ML estimates for possibly hypothetical materials.

1. CsLa2AgSe4 (space group Cmcm), Se on Cs's site: ML-HSE (remark: further charges may be stable) (+/0) level relative to the valence band maximum 0.62 eV
2. HfTiO₄ (space group I4₁/a, no. 88), Nb atom occupying a Hf lattice site (NbHf): ML-r2SCAN with HSE06 band edges (remark: further charges may be stable) (+/0) level relative to the valence band maximum 3.49 eV
3. NaNb₃O₈ (space group C2/c, no. 15), Re atom occupying a Nb lattice site (ReNb): ML-DD-RSH-CAM (remark: further charges may be stable) (+/0) level relative to the valence band maximum 3.26 eV
4. Zn2Ta3O5N3 (space group Cmc21), interstitial O: ML-DD-RSH-CAM (remark: further charges may be stable) (+/0) level relative to the valence band maximum 1.53 eV
5. B₆As (space group Imm2, no. 44), As vacancy defect (VAs): ML-r2SCAN with HSE06 band edges (remark: further charges may be stable) (+/0) level relative to the valence band maximum 1.51 eV
6. ZnBeGe2N4 (space group I-4), Nd on Zn's site: ML-HSE (remark: further charges may be stable; 4f levels left out) (+/0) level relative to the valence band maximum 3.73 eV
7. AgAuO₂ (space group P2₁/c, no. 14), H interstitial defect (Hᵢ): ML-r2SCAN with HSE06 band edges (remark: further charges may be stable) (+/0) level relative to the valence band maximum 1.74 eV
8. LiCu2AsS4 (space group I-42m), Cu on As's site: ML-HSE (remark: further charges may be stable) (+/0) level relative to the valence band maximum 0.10 eV
9. orthorhombic FeSi₂, N atom occupying a Si lattice site (NSi): ML-r2SCAN with HSE06 band edges (remark: further charges may be stable) (+/0) level relative to the valence band maximum 0.48 eV
10. CdZnGe₂P₄ (space group I4̄, no. 82), Co atom occupying a Zn lattice site (CoZn): ML-HSE (remark: further charges may be stable) (+/0) level relative to the valence band maximum 0.01 eV
11. YAl₇N₈ (space group Cm, no. 8), C atom occupying a N lattice site (CN): ML-r2SCAN with HSE06 band edges (remark: further charges may be stable) (+/0) level relative to the valence band maximum 0.96 eV
12. Pd₃As₂S₈ (space group P3̄m1, no. 164), Pd vacancy defect (VPd): ML-r2SCAN+rVV10 with HSE06 band edges (remark: further charges may be stable) (+/0) level relative to the valence band maximum 0.48 eV
13. MgCdSn2As4 (space group I-4), N on Sn's site: ML-HSE (remark: further charges may be stable) (+/0) level relative to the valence band maximum 0.70 eV
14. AgBi2S3Cl (space group P21/m), Cl on S's site: ML-HSE (remark: further charges may be stable) (+/0) level relative to the valence band maximum 1.44 eV
15. Sc₂Si₂O₇ (space group Fd3̄m, no. 227), Ce atom occupying a Sc lattice site (CeSc): ML-HSE (remark: further charges may be stable) (+/0) level relative to the valence band maximum 2.93 eV
16. HgBe₂Se₃ (space group Cc, no. 9), native Hg interstitial (Hgᵢ): ML-r2SCAN with HSE06 band edges (remark: further charges may be stable) (+/0) level relative to the valence band maximum 1.70 eV